YF<sub>3</sub> [P-3c1, #165], substitutional zirconium impurity at the yttrium site (ZrY) by ML-r2SCAN with HSE06 band edges (remark: further charges may be stable) => (+/0) CTL above the VBM 7.41 eV
ordered In<sub>0.5</sub>Al<sub>0.5</sub>N [R3m, #160], nitrogen on the indium site (NIn) by ML-r2SCAN+rVV10 with HSE06 band edges (remark: further charges may be stable) => (+/0) CTL above the VBM 1.22 eV
TiO2 [C2/m], Cl on O's site by ML-r2SCAN with HSE06 band edges (remark: further charges may be stable) => (+/0) CTL above the VBM 3.95 eV
InGa2As3 [Cc], Hf on Ga's site by ML-r2SCAN+rVV10 with HSE06 band edges (remark: further charges may be stable) => (+/0) CTL above the VBM 0.97 eV
BiOF [P4/nmm, #129], bismuth interstitial (Bi<sub>i</sub>) by ML-r2SCAN with HSE06 band edges (remark: further charges may be stable) => (+/0) CTL above the VBM 3.40 eV
KCN [R3m, #160], carbon interstitial (C<sub>i</sub>) by ML-HSE06 hybrid DFT (remark: further charges may be stable) => (+/0) CTL above the VBM 3.09 eV
Ca5Sc6O14 [Cmc21], interstitial O by ML-r2SCAN with HSE06 band edges (remark: further charges may be stable) => (+/0) CTL above the VBM 0.77 eV
In<sub>2</sub>MgS<sub>4</sub> [Fd-3m, #227], substitutional cobalt impurity at the magnesium site (CoMg) by ML-r2SCAN with HSE06 band edges (remark: further charges may be stable) => (+/0) CTL above the VBM 0.57 eV
Pa2O5 [C2/m], C on O's site by ML-HSE06 hybrid DFT (remark: further charges may be stable) => (+/0) CTL above the VBM 2.82 eV
PtAgO<sub>2</sub> [P2/m, #10], hydrogen at an interstitial site (H<sub>i</sub>) by ML-DD-RSH-CAM (remark: further charges may be stable) => (+/0) CTL above the VBM 1.91 eV
InGeSe [R-3m, #166], substitutional iodine impurity at the selenium site (ISe) by ML-r2SCAN+rVV10 with HSE06 band edges (remark: further charges may be stable) => (+/0) CTL above the VBM 0.75 eV
HfO2 [Pbca], Nb on Hf's site by ML-r2SCAN with HSE06 band edges (remark: further charges may be stable) => (+/0) CTL above the VBM 3.76 eV
Ag2Zn3Cl8 [C2/m], Al on Zn's site by ML-HSE06 hybrid DFT (remark: further charges may be stable) => (+/0) CTL above the VBM 3.48 eV
Ba<sub>2</sub>GeO<sub>4</sub> [I4/mmm, #139], oxygen on the germanium site (OGe) by ML-DD-RSH-CAM (remark: further charges may be stable) => (+/0) CTL above the VBM 1.88 eV
AlPO<sub>4</sub> [F222, #22], substitutional sulfur impurity at the phosphorus site (SP) by ML-HSE06 hybrid DFT (remark: further charges may be stable) => (+/0) CTL above the VBM 4.63 eV
NpSc<sub>2</sub>O<sub>6</sub> [P321, #150], substitutional antimony impurity at the scandium site (SbSc) by ML-HSE06 hybrid DFT (remark: further charges may be stable) => (+/0) CTL above the VBM 2.57 eV
AlGaBaS<sub>4</sub> [P4/nbm, #125], gallium on the aluminum site (GaAl) by ML-r2SCAN with HSE06 band edges (remark: further charges may be stable) => (+/0) CTL above the VBM 0.09 eV
Y4In4Ga8Se3S21 [P21/c], Y on Ga's site by ML-HSE06 hybrid DFT (remark: further charges may be stable) => (+/0) CTL above the VBM 0.48 eV
ZnAl2SnO5 [P-3], O vacancy by ML-r2SCAN with HSE06 band edges (remark: further charges may be stable) => (+/0) CTL above the VBM 1.39 eV
BiHSe<sub>2</sub>O<sub>6</sub> [Cc, #9], substitutional fluorine impurity at the oxygen site (FO) by ML-r2SCAN+rVV10 with HSE06 band edges (remark: further charges may be stable) => (+/0) CTL above the VBM 2.51 eV
SiSe<sub>2</sub> [P2<sub>1</sub>/c, #14], substitutional boron impurity at the silicon site (BSi) by ML-DD-RSH-CAM (remark: further charges may be stable) => (+/0) CTL above the VBM 0.79 eV
Pd<sub>3</sub>Rb<sub>2</sub>Se<sub>4</sub> [Fddd, #70], palladium interstitial (Pd<sub>i</sub>) by ML-HSE06 hybrid DFT (remark: further charges may be stable) => (+/0) CTL above the VBM 0.27 eV
AlGa<sub>2</sub>N<sub>3</sub> [Imm2, #44], substitutional silicon impurity at the gallium site (SiGa) by ML-r2SCAN with HSE06 band edges (remark: further charges may be stable) => (+/0) CTL above the VBM 3.73 eV
ZrScPS<sub>6</sub> [C2/c, #15], phosphorus on the zirconium site (PZr) by ML-r2SCAN+rVV10 with HSE06 band edges (remark: further charges may be stable) => (+/0) CTL above the VBM 1.23 eV
MgGeN<sub>2</sub> [I-42d, #122], substitutional copper impurity at the magnesium site (CuMg) by ML-r2SCAN with HSE06 band edges (remark: further charges may be stable) => (+/0) CTL above the VBM 0.66 eV
Li2O [Fm-3m], N on O's site by ML-r2SCAN with HSE06 band edges (remark: further charges may be stable) => (+/0) CTL above the VBM 1.22 eV
Mo<sub>2</sub>Zn<sub>3</sub>O<sub>9</sub> [P2<sub>1</sub>/m, #11], substitutional silicon impurity at the zinc site (SiZn) by ML-r2SCAN with HSE06 band edges (remark: further charges may be stable) => (+/0) CTL above the VBM 3.52 eV
Ba4RuO6 [R-3c], O on Ba's site by ML-HSE06 hybrid DFT (remark: further charges may be stable) => (+/0) CTL above the VBM 0.25 eV
In<sub>3</sub>Al<sub>29</sub>As<sub>25</sub>P<sub>7</sub> [P2<sub>1</sub>, #4], arsenic on the aluminum site (AsAl) by ML-r2SCAN with HSE06 band edges (remark: further charges may be stable) => (+/0) CTL above the VBM 1.06 eV
La3YO6 [Cm], O vacancy by ML-r2SCAN with HSE06 band edges (remark: further charges may be stable) => (+/0) CTL above the VBM 4.28 eV
MnNiO<sub>2</sub> [Cm, #8], substitutional vanadium impurity at the nickel site by ML-HSE06 hybrid DFT (remark: further charges may be stable) => (+/0) CTL above the VBM 1.89 eV
Sc<sub>2</sub>MgO<sub>4</sub> [Cmc2<sub>1</sub>, #36], scandium interstitial (Sc<sub>i</sub>) by ML-HSE06 hybrid DFT (remark: further charges may be stable) => (+/0) CTL above the VBM 4.94 eV